Rough figures, taken from calculations and perturbed at random

elemental silicon-I, defect pair of Se on a lattice site and Se on a lattice site by approximate HSE06 hybrid DFT -> binding energy ((Se_Si–Se_Si) (q = +1) from Se_Si (q = 0) + Se_Si (q = +1), energy cost of separating the pair) 1.89 eV
h-boron nitride, defect pair of N-site C and B-site C by approximate HSE06 hybrid DFT -> binding energy ((C_B–C_N) (q = +1) from C_B (q = +1) + C_N (q = 0), energy cost of separating the pair) 1.04 eV